## Ti4FePd3 (P4mm, no. 99)
ML-r2SCAN meta-GGA results
minimum plasma frequency: 2.6 eV

## Zn3TiAl (P63mc, no. 186)
ML-r2SCAN meta-GGA results
minimum plasma frequency: 3.4 eV

## Sr3Ni2Fe7 (R-3m, no. 166)
ML-r2SCAN meta-GGA results
minimum plasma frequency: 2.1 eV

## Ba6Ga5Co3TcSn (Pc, no. 7)
ML-r²SCAN+rVV10 results
minimum plasma frequency: 0.9 eV

## La2Cu15Pt2 (R-3m, no. 166)
ML-r2SCAN meta-GGA results
minimum plasma frequency: 3.3 eV

## vanadium(III) sulfide (V2S3) (P6322, no. 182)
ML-r2SCAN meta-GGA results
minimum plasma frequency: 0.2 eV

## NaAuIn4 (Cmcm, no. 63)
ML-r2SCAN meta-GGA results
minimum plasma frequency: 4.6 eV

## SrLaPd2As2 (P-3m1, no. 164)
ML-r2SCAN meta-GGA results
minimum plasma frequency: 0.4 eV